- Al$_3$Be$_4$Y$_4$Si in No. 187: ML-DFT (r2SCAN) modulus of elasticity in shear 57 GPa
- Pd$_2$Sr$_2$S$_3$ in No. 12: ML-DFT (r2SCAN) modulus of elasticity in shear 24.7 GPa
- Ra2LaAsO6 in Pc: ML-DFT (r2SCAN) modulus of elasticity in shear 51 GPa
- Hg$_2$CdMgRb$_4$F$_{12}$ in No. 2: ML-DFT (r2SCAN) modulus of elasticity in shear 18.4 GPa
- W$_9$O$_{23}$F$_8$ in No. 156: ML-r2SCAN+U+rVV10 modulus of elasticity in shear 35.3 GPa
- Sn$_4$GaMn$_3$Ge$_8$ in No. 87: ML-r2SCAN+rVV10 modulus of elasticity in shear 28.0 GPa
- CaGdPd2As2 in Pmn21: ML-DFT (r2SCAN) modulus of elasticity in shear 37.1 GPa
- WMoCa$_2$O$_6$ in No. 14: ML-r2SCAN+U modulus of elasticity in shear 77 GPa
- Sc$_4$Y$_8$Si$_6$Ge$_3$ in No. 220: ML-DFT (r2SCAN) modulus of elasticity in shear 52 GPa
- Zr$_4$N$_3$Cl$_2$ in No. 164: ML-DFT (LDA) modulus of elasticity in shear 41.7 GPa
- Sn$_5$Pd$_6$ in No. 15: ML-DFT-PBEsol modulus of elasticity in shear 42.0 GPa
- Ga6Se7 in P21/m: ML-r2SCAN+rVV10 modulus of elasticity in shear 19.1 GPa